Neural-network predictions for real and hypothetical materials:

ML-r2SCAN run on amorphous In63Al23Zr14 oxide (remark: a learned potential made the glass) finished: low-frequency dielectric constant = 15.6
ML-HSE06 run on CdIn2SnO6 (R3), (02-21) surface, from the bulk band edges finished: ionization energy = 7.94 eV